Rough figures, taken from calculations and perturbed at random.

This section concerns C incorporated on the O sublattice adjacent to Cl incorporated on the O sublattice (C_O–Cl_O) in β-Ga₂O₃ (C2/m), whose E_bind for neutral defects (isolated defects minus complex) in approximate HSE is 0.76 eV.
The predicted E_bind for neutral defects (isolated defects minus complex) for Cd incorporated on the In sublattice adjacent to the P vacancy (Cd_In–V_P) in zinc-blende InP, using approximate HSE, is about 1.88 eV.
Next is interstitial F adjacent to interstitial F (Fᵢ–Fᵢ) in CaF₂ (Fm3̄m), where approximate HSE puts the E_bind for neutral defects (isolated defects minus complex) at about -0.3 eV.
The E_bind for neutral defects (isolated defects minus complex) obtained with approximate HSE for Al incorporated on the Hf sublattice adjacent to Ti incorporated on the Hf sublattice (Al_Hf–Ti_Hf) in HfZrO₄ (Pc, chemically ordered alloy) (remark: Al_Hf–Ti_Hf can rearrange into a lower defect) is 0.08 eV.
Note that the approximate HSE E_bind for neutral defects (isolated defects minus complex) for Sn incorporated on the Si sublattice adjacent to interstitial O (Sn_Si–Oᵢ) in α-quartz SiO₂ is about 0.09 eV.
In this work, the E_bind for neutral defects (isolated defects minus complex) for Ca incorporated on the La sublattice adjacent to Mg incorporated on the Al sublattice (Ca_La–Mg_Al) in rhombohedral perovskite LaAlO₃ at the approximate HSE level is about 0.56 eV.
Approximate HSE E_bind for neutral defects (isolated defects minus complex) for the H interstitial adjacent to the H interstitial (Hᵢ–Hᵢ) in alpha-quartz GeO₂: about 2.04 eV.
The predicted E_bind for neutral defects (isolated defects minus complex) for Mg incorporated on the Si sublattice adjacent to a Si-on-N antisite defect (Mg_Si–Si_N) in β-Si₃N₄ (P6₃/m), using approximate HSE, is about 6.5 eV.
The approximate HSE functional places the E_bind for neutral defects (isolated defects minus complex) for O incorporated on the S sublattice adjacent to Se incorporated on the S sublattice (O_S–Se_S) in 2H-MoS₂ (P6₃/mmc) at about 0.1 eV.
With the approximate HSE functional, the E_bind for neutral defects (isolated defects minus complex) for In incorporated on the Sn sublattice adjacent to Sb incorporated on the Sn sublattice (In_Sn–Sb_Sn) in rutile SnO₂ works out to 2.5 eV.
Approximate HSE predicts the E_bind for neutral defects (isolated defects minus complex) for Sr incorporated on the La sublattice adjacent to the Al vacancy (Sr_La–V_Al) in rhombohedral LaAlO₃ (remark: the host may rearrange around Sr_La–v_Al(0)) to be about 1.96 eV.
